Formula	Symmetry	System	Theory	Remark	Result
amorphous Pd61B39 oxide	-	-	ML-r2SCAN with HSE06's shift	a learned potential made the glass; this method failed a lab check	estimated Tauc band gap 3.4 eV
KClGe$_2$Te$_4$	#97	-	an ML model of a calculation of effective masses (r2SCAN on HSE06's structure, without spin-orbit coupling)	-	mean hole effective mass m$_h$* 0.7 mₑ
Y$_2$Zn$_3$	#63	(100)-oriented surface	ML-DFT (r2SCAN)	-	E$_{vac}$ − E$_F$ 3.4 eV
Tl (0001) on LiAlO$_2$ (100)	-	-	ML-r2SCAN+rVV10 with HSE06 band edges	-	n-type SBH 2.0 eV